Formula; Space group; Method; Result
BiZnCs2P; P2_1; ML-HSE06 + SOC; conduction-band effective mass 0.50 m_0
Au4Pt5Pd5Zn2Sc; Amm2; ML-r²SCAN; G-modulus 49.0 GPa